Neural-network predictions for possibly hypothetical materials (not first-principles results):

Within ML-r²SCAN, titanium pyrophosphate (P21, monoclinic) is found to have a hole Frohlich coupling of 6.6.

MgBi2O4 (R-3m, rhombohedral) was studied in ML-r2SCAN+rVV10 and r2SCAN, where its hole Frohlich coupling equals 3.2.

Within ML-r²SCAN, YTiSbO6 (P-31c, trigonal) is found to have a hole Frohlich coupling of 5.9.

BaAmO3 (C2/c) was studied in ML-r²SCAN, where its hole Frohlich coupling equals 2.84.

Within ML-r²SCAN, LaTl2CON (R-3m, rhombohedral) is found to have a hole Frohlich coupling of 1.56.

Within ML-r²SCAN, Sn3GeC4 (R3, rhombohedral) is found to have a hole Frohlich coupling of 0.265.

La2BeO4 (I4/mmm) was studied in ML-r²SCAN, where its hole Frohlich coupling equals 3.9.

Within ML-r2SCAN+rVV10 and r2SCAN, Bi2Se2S (C2/m, monoclinic) is found to have a hole Frohlich coupling of 1.05.

BaLaBS4 (P21/m, monoclinic) was studied in ML-r²SCAN, where its hole Frohlich coupling equals 3.05.

Within ML-r²SCAN, Sn3Ge2C5 (R3m, rhombohedral) is found to have a hole Frohlich coupling of 0.235.

Within ML-r²SCAN, LaHo3S6 (P21/m) is found to have a hole Frohlich coupling of 1.70.

Within ML-r2SCAN+rVV10 and r2SCAN, Ca2CdZnSe4 (I-42m, tetragonal) is found to have a hole Frohlich coupling of 2.06.

Ca6Ge2NF (Fm-3m, cubic) was studied in ML-r²SCAN, where its hole Frohlich coupling equals 0.318.

Within ML-r²SCAN, distrontium cerate (Pbam, orthorhombic) is found to have a hole Frohlich coupling of 5.0.

Within ML-r²SCAN, La5ScN6 (Pmma) is found to have a hole Frohlich coupling of 1.59.

Within ML-r²SCAN, BaVO3Br (Pnma, orthorhombic) is found to have a hole Frohlich coupling of 6.5.